Output of a DFT surrogate (not simulated directly)

Formula & Functional & Remark & Effective work function (EWF) [eV] \\
\hline
HfSb/ZrO₂ interface & ML-DFT (r2SCAN) & a learned potential made the glass; this method failed a lab check & 3.8 \\
crystalline Ir3Ru on amorphous HfO2 & ML-DFT (r2SCAN) & a learned potential made the glass; this method failed a lab check & 4.9 \\
FeSb/Al₂O₃ interface & ML-DFT (r2SCAN) & a learned potential made the glass; this method failed a lab check & 4.7 \\
Sr₃Tc/ZrO₂ interface & ML-DFT (r2SCAN) & a learned potential made the glass; this method failed a lab check & 3.5 \\
Au₃Zr/ZrO₂ interface, with 7 O/nm² at the interface & ML-DFT (r2SCAN) & a learned potential made the glass; this method failed a lab check & 4.7 \\
Ni₃Cd/HfO₂ interface & ML-DFT (r2SCAN) & a learned potential made the glass; this method failed a lab check & 4.0 \\
crystalline Fe/HfO₂ interface & ML-DFT (r2SCAN) & a learned potential made the glass; this method failed a lab check & 4.3 \\
Th/HfSiO₄ interface & ML-DFT (r2SCAN) & a learned potential made the glass; this method failed a lab check & 3.8 \\
crystalline NbAlN₂/HfO₂ interface, with 2 O/nm² at the interface & ML-DFT (r2SCAN) & a learned potential made the glass; this method failed a lab check & 3.8 \\
largely disordered CdPt/HfO₂ interface, with 7 O/nm² at the interface & ML-DFT (r2SCAN) & a learned potential made the glass; this method failed a lab check & 5.7 \\
TiBi on amorphous Al2O3 & ML-DFT (r2SCAN) & a learned potential made the glass; this method failed a lab check & 4.1 \\
Ca3W on amorphous SiO2 & ML-DFT (r2SCAN) & a learned potential made the glass; this method failed a lab check & 3.0 \\